Machine-learning estimates, not calculations

We ran ML-predicted r²SCAN+rVV10 on Cmcm YSi (001) with a P4/mbm Hf$_3$Ge$_2$ (111) overlayer and found that its work of separation is 2.59 J/m². We ran ML-predicted r²SCAN+rVV10 on Cmcm YGe$_3$ (010) with a Fddd TiSi$_2$ (111) overlayer and found that its work of separation is 2.3 J/m². We ran ML-predicted r²SCAN+rVV10 on Fm-3m CeO$_2$ (110) with a Fm-3m Li$_3$Sb (110) overlayer and found that its work of separation is 1.58 J/m². When P-42m AgIn$_5$Se$_8$ (001) with a R-3m CuGaO$_2$ (01-12) overlayer is calculated with ML-predicted r²SCAN+rVV10, the work of separation is 0.42 J/m². We ran ML-predicted r²SCAN+rVV10 on Im-3m Ta(100) on I-4 BPO4(100) (remark: this method failed a lab check: work of separation) and found that its work of separation is 0.93 J/m². When P6$_3$mc InN (0001)A with a P6$_3$/mmc Ru (0001) overlayer is calculated with ML-predicted r²SCAN+rVV10 (remark: this method failed a lab check: work of separation), the work of separation is 3.47 J/m². We ran ML-predicted r²SCAN+rVV10 on P-31m CaSb2O6(10-12) on Fm-3m Rb2TeCl6(100) and found that its work of separation is 0.34 J/m². We ran ML-predicted r²SCAN+rVV10 on Pm-3m ScPt3(111) on P6/mmm LaZn5(0001) and found that its work of separation is 3.58 J/m². When Pm-3m YPt$_3$ (100) with a Fm-3m HfN (100) overlayer is calculated with ML-predicted r²SCAN+rVV10, the work of separation is 3.81 J/m². We ran ML-predicted r²SCAN+rVV10 on F-43m BAs (110) with a Pnma Co$_2$Si (100) overlayer (remark: this method failed a lab check: work of separation) and found that its work of separation is 3.16 J/m². We ran ML-predicted r²SCAN+rVV10 on Ca(111) on MgB2(10−11) (aluminium diboride structure) (remark: this method has passed no lab check, and failed one on pairs that react) and found that its work of separation is 1.79 J/m². When R-3m Sr$_3$V$_2$O$_8$ (0001) with a P6$_2$22 NbSi$_2$ (0001) overlayer is calculated with ML-predicted r²SCAN+rVV10 (remark: this method failed a lab check: work of separation), the work of separation is 0.93 J/m². When W(110) on SrMoO4(001) (scheelite structure) is calculated with ML-predicted r²SCAN+rVV10 (remark: this method failed a lab check: a work of adhesion's change between two substrates), the work of separation is 1.63 J/m². When C2/m MgV2O6(10-1) on P212121 Ag2SiO3(001) is calculated with ML-predicted r²SCAN+rVV10, the work of separation is 0.57 J/m². We ran ML-predicted r²SCAN+rVV10 on Pm-3m TmMg(100) on P-3m1 MgCl2(0001) (remark: this method failed a lab check: work of separation) and found that its work of separation is 0.35 J/m². When P4$_2$/nmc HfO$_2$ (100) with a P2$_1$3 CoSi (110) overlayer is calculated with ML-predicted r²SCAN+rVV10 (remark: this method failed a lab check: work of separation), the work of separation is 1.42 J/m². When Zr(0001) on Ti5Si3(10−10) (Mn5Si3 structure) is calculated with ML-predicted r²SCAN+rVV10 (remark: this method has passed no lab check, and failed one on pairs that react), the work of separation is 3.82 J/m². When Fe(110) on TiO2-ended BaTiO3(001) (cubic perovskite structure) is calculated with ML-predicted r²SCAN+rVV10 (remark: this method failed a lab check: a work of adhesion's change between two substrates), the work of separation is 2.1 J/m². We ran ML-predicted r²SCAN+rVV10 on Fd-3m Si(111) on Fm-3m NaI(100) and found that its work of separation is 0.55 J/m². We ran ML-predicted r²SCAN+rVV10 on Pm-3m VTc(100) on Pm-3m ErMg(110) and found that its work of separation is 3.56 J/m². When Pbcn Mo2C(101) on R-3c ZnCO3(10-14) is calculated with ML-predicted r²SCAN+rVV10 (remark: this method failed a lab check: work of separation), the work of separation is 1.16 J/m². When Pm-3m HoTl (100) with a Pnma NiSi (001) overlayer is calculated with ML-predicted r²SCAN+rVV10, the work of separation is 3.38 J/m². We ran ML-predicted r²SCAN+rVV10 on Cmce CoGe$_2$ (201) with a P-6m2 TaN (10-11) overlayer and found that its work of separation is 3.78 J/m². When P-1 CaGe$_2$O$_5$ (010) with a P6$_3$/mcm Sc$_5$Si$_3$ (0001) overlayer is calculated with ML-predicted r²SCAN+rVV10 (remark: this method failed a lab check: work of separation), the work of separation is 2.11 J/m². When Pnma Ru$_4$Si$_3$ (010) with a P6$_3$/mmc Ru (10-10) overlayer is calculated with ML-predicted r²SCAN+rVV10, the work of separation is 4.81 J/m². We ran ML-predicted r²SCAN+rVV10 on Ti(0001) on C(110) (diamond structure) (remark: this method failed its lab check) and found that its work of separation is 6.44 J/m². When Im-3m W(100) on Fm-3m Rh2P(100) is calculated with ML-predicted r²SCAN+rVV10, the work of separation is 5.73 J/m². When F-43m HfPdSn (100) with a Pm-3m SrHg (100) overlayer is calculated with ML-predicted r²SCAN+rVV10 (remark: this method failed a lab check: work of separation), the work of separation is 1.87 J/m². When Pm-3m RuAl(110) on R-3c Ga2O3(0001) is calculated with ML-predicted r²SCAN+rVV10 (remark: this method failed a lab check: work of separation), the work of separation is 1.7 J/m². We ran ML-predicted r²SCAN+rVV10 on Fd-3m La$_2$Hf$_2$O$_7$ (110) with a Fd-3m LaRu$_2$ (110) overlayer (remark: this method failed a lab check: work of separation) and found that its work of separation is 1.34 J/m². We ran ML-predicted r²SCAN+rVV10 on R32 Ni$_3$S$_2$ (10-11) with a Pm-3m ScPd$_3$ (100) overlayer and found that its work of separation is 2.71 J/m². When I4/mmm Na$_4$OI$_2$ (001) with a R-3m YOF (0001) overlayer is calculated with ML-predicted r²SCAN+rVV10, the work of separation is 0.18 J/m².